# A fitted model's guesses for real and hypothetical materials

| Crystal | Symmetry | Method | Estimated Eg [eV] |
|---|---|---|---|
| YMg2Sc9 | R-3m | ML-DFT-r2SCAN | 0.0 |